According to ML-hybrid DFT (HSE06), the (010) face of Y13Mg7Zn14N29 [#1] (from the bulk band edges) has an ionization potential of 4.01 eV.
At the ML-DFT (r2SCAN) level, the (110) face of Nd5Ta6NiAs4N2 [#15] shows a work function of 3.13 eV.